A fitted model's guesses (not first-principles results)

When the interface of LaScO$_3$ with Ba$_{0.5}$Sr$_{0.5}$Hf$_{0.25}$Sn$_{0.75}$O$_3$ on YInO$_3$(001) is calculated with an ML model of a dielectric-dependent hybrid + spin-orbit coupling (remark: this method failed a lab check), the electron barrier from the first layer into the second is -1.68 eV.
We ran ML-r2SCAN meta-GGA on a (201)-oriented tetragonal Co$_4$TaP$_2$ surface in P4$_2$/mnm and found that its work function is 4.58 eV.
When a (101)-oriented orthorhombic Re$_2$Ir$_2$Cs surface in Pnma is calculated with ML-r²SCAN+rVV10, the surface energy is 0.68 J/m2.
When monoclinic Ga$_3$Pt$_2$Al$_4$ in C2/m is calculated with ML-r2SCAN meta-GGA, the energy of formation is -0.51 eV/atom.
We ran ML-r²SCAN with HSE06 band edges on Li substituting for Zn in triclinic K$_2$Zn(H$_2$P$_2$O$_7$)$_2$·2H$_2$O in P$\bar{1}$ (remark: further charges may be stable) and found that its transition level above valence band (0/-1) is 2.14 eV.
We ran ML-r2SCAN meta-GGA on tetragonal SnAl$_4$Ag$_3$Ca$_2$ in P$\bar{4}$m2 and found that its estimated band gap is 0.00 eV.
We ran ML-r²SCAN and HSE06 on BaRuTeS6 in P312 and found that its electronic permittivity is 7.87.
We ran ML-HSE06 + spin-orbit coupling on the interface of GaAsSb (Sb fraction 0.625) with In$_{0.5625}$Al$_{0.125}$Ga$_{0.3125}$As$_{0.875}$Sb$_{0.125}$ on GaAs(001) (remark: this method failed a lab check) and found that its hole barrier from the first layer into the second is 0.44 eV.
When Ibam SiSe2(110) on C2/m Zn2V2O7(110) is calculated with ML-r²SCAN+rVV10 with HSE06 band edges, the valence offset (film less substrate) is 1.76 eV.
We ran ML-r²SCAN+U+rVV10 on a (011)-oriented monoclinic Al$_2$MnCl$_8$ surface in Pc and found that its surface energy is 0.17 J/m2.
When monoclinic Y$_6$Te$_5$Se in C2/m is calculated with ML-r2SCAN meta-GGA, the plasma frequency is 2.62 eV.
When amorphous Ir65Cu35 oxynitride with 42% N is calculated with ML-r²SCAN with HSE06's shift (remark: a learned potential made the glass; this method failed a lab check), the estimated Tauc gap is 2.73 eV.
When PtCu4Sb4 in I4/mmm is calculated with ML-r2SCAN meta-GGA, the bulk modulus is 98 GPa.
When rhombohedral SrO$_3$ in R$\bar{3}$m is calculated with ML-r2SCAN meta-GGA, the energy of formation is -1.45 eV/atom.
We ran ML-r2SCAN meta-GGA on tetragonal B$_3$C$_3$N$_2$ in P$\bar{4}$m2 and found that its energy of formation is -0.47 eV/atom.
We ran ML-HSE06 hybrid DFT on triclinic Sr$_2$BaSi$_3$O$_9$ in P$\bar{1}$ and found that its estimated band gap is 6.33 eV.
When PdHg (111) deposited on Ca$_3$BN$_3$ (110) is calculated with ML-r²SCAN+rVV10 with HSE06 band edges (remark: this method failed a lab check), the electron barrier is 0.78 eV.
When largely disordered BaLa deposited on amorphous ZrO$_2$, with 7 interfacial O atoms per nm² is calculated with ML-r2SCAN meta-GGA (remark: a learned potential made the glass; this method failed a lab check), the effective work function is 3.47 eV.
We ran ML-r2SCAN meta-GGA on amorphous B44H34C14N8 at 2.484 g/cm³ (remark: a learned potential made the glass) and found that its static dielectric constant is 9.7.
We ran ML-r2SCAN meta-GGA on melt-quenched amorphous Si-Al-O-N (cation ratio Si:Al = 70:30, N/(N+O) = 0.38) (remark: a learned potential made the glass) and found that its estimated gap with tail states is 3.66 eV.
When Al$_3$Ca deposited on amorphous ZrO$_2$, with 2 interfacial O atoms per nm² is calculated with ML-r2SCAN meta-GGA (remark: a learned potential made the glass; this method failed a lab check), the effective work function is 3.58 eV.
We ran ML-r2SCAN meta-GGA on trigonal Ir$_{11}$Tl$_{18}$Al$_6$Y$_{25}$Ca$_3$ in P3m1 and found that its energy of formation is -0.69 eV/atom.
We ran ML-r2SCAN meta-GGA on a-Ni–B–P (62 at.% Ni, 25 at.% B and 13 at.% P) (remark: a learned potential made the glass) and found that its formation energy is -0.23 eV/atom.
When the (211) surface of AcGdMnTiO6 in Pc is calculated with ML-r2SCAN meta-GGA, the surface energy is 1.18 J/m2.